According to ML-r²SCAN, La$_{15}$Zn$_6$In$_5$Ag$_9$ (space group R$\bar{3}$m) has a cohesive energy of 3.38 eV/atom.